The numbers that follow are not calculations or measurements: all are machine-learned estimates of what the specified method would give. Some random noise has been added.

Note that the ML-predicted HSE06 binding energy (positive if they attract) (between neutral defects) for a defect pair of a substitutional Cl dopant and a substitutional Mo dopant in Ge is 2.06 eV.
For a system consisting of C on O's site next to interstitial Ni in cubic Y2O3 (Ia-3), the ML-predicted HSE06 pair binding energy for neutral pair from neutral constituents (positive = bound) is about 5.3 eV.
Question: For a complex of a substitutional tungsten dopant and a substitutional nickel dopant (WGe–NiGe) in diamond-cubic germanium, what is the binding energy (positive if they attract) (between neutral defects) in ML-predicted HSE06? Answer: about 0.53 eV.
With ML-predicted HSE06, the interstitial-to-cluster binding energy for the Cl interstitial held at a complex of one vacancy and three Sn on adjoining lattice sites in diamond cubic Si (remark: all defects neutral) is about 2.30 eV.
For the binding energy (positive if they attract) (between neutral defects) of the Se_{O}–Nb_{Al} center in θ-Al2O3 (C2/m), ML-predicted HSE06 yields -0.16 eV.
Note on the HfZn$_2$ (relaxed from COD 7221109)/Si (110) heterointerface hosting As on the Si sublattice (remark: an idealized interface): interface segregation energy with ML-predicted r2SCAN is -0.95 eV.
Going by ML-predicted HSE06, the pair binding energy for neutral defects (energy released on pairing) for a tantalum–nickel defect pair (Taᵢ–Ni_Ge) in zinc-blende SiGe (F-43m, #216, ordered alloy) should be 2.5 eV.
For the a-Sn$_{0.6}$Zn$_{0.4}$O$_{1.6}$/Si (100) interface with a single Mo interstitial (remark: an idealized interface; a learned potential made the glass), the ML-predicted r2SCAN interfacial segregation energy is -0.2 eV.
We consider the Cr-Zr pair (Cr_Zn–Zr_i) in cubic zinc telluride (ZnTe) (F-43m), for which the ML-predicted HSE06 binding energy for neutral pair from neutral constituents (positive means attraction) is 1.98 eV.
The entry for the Co–B complex (Co_i–B_Ge) in zinc-blende Si0.5Ge0.5 (ordered mixed crystal) records the ML-predicted HSE06 binding energy of the complex (positive = bound) for neutral defects as 1.41 eV.
For the (Cd_Ga–Na_i) defect complex in cubic gallium arsenide, the Eb (isolated defects minus complex) for neutral defects at the ML-predicted HSE06 level of theory is 2.1 eV.
Note on a substitutional Te atom where a-Hf$_{0.6}$Mg$_{0.4}$O$_{1.6}$ meets Si (100) (remark: an idealized interface; a learned potential made the glass): best-site segregation energy (interface minus semiconductor interior) with ML-predicted r2SCAN is -0.5 eV.
This section concerns an interface between Cr$_3$Si and Si (100) containing substitutional Te on the Si site (remark: an idealized interface), whose interfacial segregation energy (energy at the preferred interface site, taking the semiconductor interior as zero) in ML-predicted r2SCAN is about -1.4 eV.
